Reminder to self: ML-estimated bulk modulus of tetragonal Rh$_{5}$Si$_{4}$ (I4$_{1}$/a, no. 88) = 153 GPa.

Properties of manganese dihydride
ML-estimated θ_D: 592 kelvin